| Compound | Symmetry | System | Functional | net magnetic moment of the vacancy supercell relative to the pristine supercell [Bohr magnetons] |
|---|---|---|---|---|
| Ag2CdLa | P4/mmm | neutral La vacancy | ML-r²SCAN+rVV10 | 0.000 |
| CoBO3 | R-3c | neutral O vacancy | ML-r²SCAN+rVV10 | 0.005 |
| RbC6O2Br4 | P212121 | neutral O vacancy | ML-r2SCAN meta-GGA | -0.020 |
| YNbN2 | Pnma | neutral N vacancy | ML-r2SCAN meta-GGA | 0.003 |